{"compound": "SrCoB5O10", "space_group": "P21/c, No. 14", "method": "ML-r2SCAN+U", "distance to the next conduction band of its spin [eV]": 0.00}
{"compound": "Sc2Cu3Ni18As", "space_group": "P4/mmm, No. 123", "method": "ML-r²SCAN", "rms Fermi velocity [×10⁵ m/s]": 2.38}
{"compound": "Ra2CuWO6", "space_group": "I4/mmm, No. 139", "method": "ML-r²SCAN", "elastic constant (C13) [GPa]": 76}
{"compound": "TiAl (001) [P4/mmm] deposited on MgB9N (0001) [R-3m]", "method": "ML-r2SCAN+rVV10", "shortest distance across [Å]": 2.26}
{"compound": "Ca3InIr4", "space_group": "P4/mmm", "method": "ML-r²SCAN", "states at Fermi level with spin-orbit coupling [per eV per atom]": 0.510}
{"compound": "YAsO3", "space_group": "C2/c, No. 15", "system": "300 K", "method": "ML-r²SCAN", "isochoric heat capacity [MJ/(m³ K)]": 2.14}
{"compound": "GaVO4", "space_group": "P3121, No. 152", "method": "ML-r2SCAN+U", "distance to the next conduction band of its spin [eV]": 0.00}
{"compound": "Rb2BaGeTe4", "space_group": "I-42m, No. 121", "method": "ML-r2SCAN+SOC", "r2SCAN gap with the coupling [eV]": 0.74}
{"compound": "Ca3Fe2O6", "space_group": "I4/mmm, No. 139", "method": "ML-r2SCAN+rVV10", "magnetic moment [μB/atom]": 0.000}
{"compound": "Cs3KCd2Cl8", "space_group": "P-3m1", "method": "ML-r2SCAN+rVV10", "distance to the next conduction band [eV]": 1.02}
{"compound": "KTeCl2F", "space_group": "Ibca", "method": "ML-r2SCAN+rVV10 shifted to the HSE06 gap", "efficiency of an ideal solar cell 0.5 μm thick by direct absorption [%]": 7.4}
{"compound": "V20GeSb7Rh4", "space_group": "Fmmm, No. 69", "method": "ML-r²SCAN", "Young's modulus [GPa]": 205}
{"compound": "CaAl8Zn8Cu8Ag3", "space_group": "P312, No. 149", "method": "ML-r²SCAN", "interband ε2 (1.25 eV)": 32.1}
{"compound": "BaMgTe2", "space_group": "Pnma", "system": "I on Te's site, in the growth that favours it most", "method": "ML-r2SCAN+rVV10 with HSE06 band edges", "remark": "further charges may be stable", "formation energy with Fermi level at valence band top (charge +1) [eV]": -1.18}
{"compound": "RbYNb2O7", "space_group": "P4/mmm", "method": "ML-r2SCAN+SOC", "conduction spin splitting coefficient α [eV Å]": 0.0000}
{"compound": "Zr2TiNb4Al2Fe19", "space_group": "Cm, No. 8", "method": "ML-r²SCAN", "plasmonic quality −ε1/ε2 at 633 nm": 0.04}
{"compound": "Ti4Co4Si7", "space_group": "I4/mmm, No. 139", "method": "ML-r²SCAN", "universal anisotropy index": 0.042}
{"compound": "Li10MnO6(101) slab", "space_group": "Pnma, No. 62", "system": "from the bulk band edges", "method": "ML-r2SCAN+U", "electron affinity [eV]": -0.27}
{"compound": "Ba2LaSn2", "space_group": "C2/m", "method": "ML-r²SCAN", "least unscreened plasma energy over polarisations [eV]": 0.73}
{"compound": "Si12H16Cl2MnN2O3", "space_group": "P-1, No. 2", "method": "ML-r2SCAN+rVV10 shifted to the HSE06 gap", "refractive index at long wavelengths": 1.86}
{"compound": "SrN4", "space_group": "P41212", "method": "ML-r2SCAN+rVV10", "distance to the next conduction band [eV]": 0.02}
{"compound": "Pd3WIr12", "space_group": "P4/mmm, No. 123", "method": "ML-r²SCAN", "formation energy with spin-orbit coupling [eV/atom]": -0.01}
{"compound": "In2AlSb3", "space_group": "I-4m2, No. 119", "system": "300 K", "method": "ML-r2SCAN+rVV10", "lattice thermal conductivity [W/(m K)]": 11.6}
{"compound": "SmZnAsO", "space_group": "P4/nmm", "method": "ML-HSE", "volume [Å³/atom]": 18.0}